amorphous Ir49B25Co26 was studied in ML-DFT (r2SCAN) (remark: a learned potential made the glass; the modulus is about 15% above a fully relaxed glass's), where its Young's modulus equals 176 GPa.
a-Ni69W22Fe9 was studied in ML-DFT (r2SCAN) (remark: a learned potential made the glass; the modulus is about 15% above a fully relaxed glass's), where its Young's modulus equals 156 GPa.
Within ML-r2SCAN+rVV10, melt-quenched amorphous 56.7In2O3-33.3SiO2-10B2O3 (mol%) (remark: a learned potential made the glass) is found to have a Young's modulus of 92 GPa.
melt-quenched amorphous Fe23P10Te67 was studied in ML-r2SCAN+rVV10 (remark: a learned potential made the glass), where its Young's modulus equals 24.5 GPa.
Within ML-DFT (r2SCAN), a-Ni75B15Ta10 (remark: a learned potential made the glass; the modulus is about 15% above a fully relaxed glass's) is found to have a Young's modulus of 139 GPa.
amorphous Fe49B32Co12Ni7 was studied in ML-DFT (r2SCAN) (remark: a learned potential made the glass; the modulus is about 15% above a fully relaxed glass's), where its Young's modulus equals 202 GPa.
melt-quenched amorphous Si0.72Ba0.28O1.251N0.313 was studied in ML-r2SCAN+rVV10 (remark: a learned potential made the glass), where its Young's modulus equals 70 GPa.
Within ML-r2SCAN+rVV10, melt-quenched amorphous C55B30Si15 (3.052 g/cm3) (remark: a learned potential made the glass) is found to have a Young's modulus of 429 GPa.
melt-quenched amorphous 32.5Ga2O3-30.1Al2O3-37.4HfO2 (mol%) was studied in ML-r2SCAN+rVV10 (remark: a learned potential made the glass), where its Young's modulus equals 136 GPa.
Within ML-r2SCAN+rVV10, amorphous Ti66S14In8Te12 (remark: a learned potential made the glass) is found to have a Young's modulus of 99 GPa.
melt-quenched amorphous Ge17As72S11 was studied in ML-r2SCAN+rVV10 (remark: a learned potential made the glass), where its Young's modulus equals 34.1 GPa.
Within ML-r2SCAN+rVV10, amorphous Al65Lu25Ta10 oxide (remark: a learned potential made the glass) is found to have a Young's modulus of 133 GPa.